Estimated by a model fitted to DFT

4H-CSi, Ti-on-Si substitution adjacent to interstitial Cl (Ti_{Si}–Cl_{i}) by estimated hybrid DFT (HSE06) (remark: shallow levels aren't counted) → acceptor ionization energy (0/−) 2.5 eV
monoclinic HfO2 (P21/c), Al on Hf's site next to a vacancy of Hf by estimated hybrid DFT (HSE06) (remark: shallow levels aren't counted) → E_CBM - E(0/−) 4.46 eV
h-BN (P63/mmc, hexagonal), O-on-N substitution adjacent to a Zr-on-B substitution (ON–ZrB) by surrogate hybrid DFT (HSE06) → binding energy Eb ((O_{N}–Zr_{B})[0] formed from O_{N}[+] + Zr_{B}[−], isolated defects minus complex) 3.24 eV
zincblende Si0.5Ge0.5 (F-43m, cubic), interstitial Ni adjacent to interstitial O (Ni_{i}–O_{i}), ordered arrangement of the alloy atoms by surrogate hybrid DFT (HSE06) → binding energy Eb (neutral pair from neutral constituents, isolated defects minus complex) 0.37 eV
diamond cubic Si (Fd-3m, cubic), Pd on a lattice site adjacent to interstitial Cl (Pd_{Si}–Cl_{i}) by ML-hybrid DFT (HSE06) → binding energy Eb ((Pd_{Si}–Cl_{i})[+] formed from Pd_{Si}[0] + Cl_{i}[+], isolated defects minus complex) 0.98 eV
wurtzite OZn, Li-on-Zn substitution adjacent to interstitial N (Li_{Zn}–N_{i}) by ML-estimated hybrid DFT (HSE06) → binding energy Eb (neutral pair from neutral constituents, isolated defects minus complex) 2.28 eV
bixbyite In2O3, Fe-on-In substitution adjacent to a Si-on-In substitution (FeIn–SiIn) by ML-estimated hybrid DFT (HSE06) (remark: shallow levels aren't counted) → E(+/0) - E_VBM 2.13 eV
θ-Al2O3, Sr-on-Al substitution adjacent to an Al vacancy (SrAl–VAl) by estimated hybrid DFT (HSE06) → binding energy Eb ((Sr_{Al}–V_{Al})[3−] formed from Sr_{Al}[−] + V_{Al}[2−], isolated defects minus complex) 0.12 eV
beta-Ga2O3 (C2/m), Zn on Ga's site next to interstitial O by surrogate hybrid DFT (HSE06) (remark: shallow levels aren't counted) → E_CBM - E(−/3−) 0.48 eV
ZrSiO4 (I41/amd), Lu on Zr's site next to Sc on Si's site by ML-hybrid DFT (HSE06) (remark: shallow levels aren't counted) → acceptor ionization energy (0/−) 0.68 eV
monoclinic O2Zr (P21/c, monoclinic), Al-on-Zr substitution adjacent to an I-on-O substitution (AlZr–IO) by ML-predicted hybrid DFT (HSE06) → binding energy Eb (neutral pair from neutral constituents, isolated defects minus complex) 5.68 eV
rutile (O2Ti), Li-on-Ti substitution adjacent to an Y-on-Ti substitution (LiTi–YTi) by surrogate hybrid DFT (HSE06) → binding energy Eb (neutral pair from neutral constituents, isolated defects minus complex) 0.86 eV